Formula; Space group; Case; Functional; Remark; Result
orthorhombic NiSi(001) deposited on scheelite CaWO4(112); -; -; ML-r2SCAN+rVV10; this method failed a lab check; work of separation 1.02 J/m²
Ca3 Mg1 Se4; Cmmm; selenium vacancy; ML-HSE06; further charges may be stable; transition level above valence band (0/-1) 3.23 eV